Neural-network predictions.

When cubic carbon(100) on a rhombohedral gallium oxide (10-11) substrate, coincidence cell 3 is calculated with ML-r²SCAN+rVV10 (remark: this method failed a lab check), the W_sep is 2.7 J m-2.